Machine-learning estimates, not calculations

1. monoclinic hafnia, Cu_Hf–In_Hf complex: surrogate HSE06 E_bind (> 0 is attractive) for Cu_Hf′′′ + In_Hf′ → (Cu_Hf–In_Hf)′′′′ -0.4 eV